Machine-learning estimates, not calculations

[ML-estimated HSE06] monoclinic HfO2 in #14, Lu_Hf-Sn_Hf: binding energy of the complex (Lu_Hf⁻ + Sn_Hf⁰ -> (Lu_Hf–Sn_Hf)⁻, positive = bound) = 0.06 eV
[surrogate HSE06] zincite (ZnO), Ti_Zn-Na_i: binding energy of the complex (Ti_Zn⁺ + Na_i⁺ -> (Ti_Zn–Na_i)²⁺, positive = bound) = -0.54 eV